crystal  space group  system  theory  remark  result
monoclinic BaCr2S4  P21/m  -  ML-r2SCAN+U  -  predicted band gap 1.6 eV
InGaP (In fraction 0.9375)/Al0.625Ga0.375As0.625Sb0.375 heterojunction grown on In0.375Al0.625As(001)  -  -  ML-HSE06 + SOC  this method failed a lab check  hole barrier from the first layer into the second -0.5 eV
fluorite-type ThO2(111)/Co(0001) interface  -  -  ML-r2SCAN+rVV10 with HSE06 band edges  -  electron barrier 2.4 eV
P-3m1 PtS2(0001)/Cmce KO(110)  -  -  ML-r2SCAN+rVV10 with HSE06 band edges  -  valence offset (film less substrate) 0.1 eV
SrMn(YO3)2  R-3  -  ML-r2SCAN+U and HSE06  -  static permittivity 18
rhombohedral MnNiF6  R-3  -  ML-r2SCAN+U  -  electronic permittivity 3.0
monoclinic Mn(OH)Br  C2/m  -  ML-r2SCAN meta-GGA  without LO-TO splitting  top optical phonon 3420 cm⁻¹
cubic MgS2O4  Fd-3m  neutral V_{O}, O-rich conditions  ML-r2SCAN+U  -  defect formation energy 3.3 eV
P21/c MoO2(010) on top of R3m InSe(0001)  -  -  ML-r2SCAN+rVV10 with HSE06 band edges  this method failed a lab check  electron barrier 1.0 eV
amorphous Si0.48N0.21H0.31 (mass density 2.014 g cm⁻³)  -  -  ML-r2SCAN+rVV10  a learned potential made the glass  Young's modulus 76 GPa
Ba0.5Sr0.5Zr0.5Ti0.5O3/BiLuO3 heterojunction grown on LaScO3(001)  -  -  an ML model of a dielectric-dependent hybrid + SOC  this method failed a lab check  hole barrier from the first layer into the second -1.2 eV
MgSiN2  P63/mmc  Co on Mg's site  ML-r2SCAN with HSE06 band edges  further charges may be stable  transition level above valence band (0/-1) 3.5 eV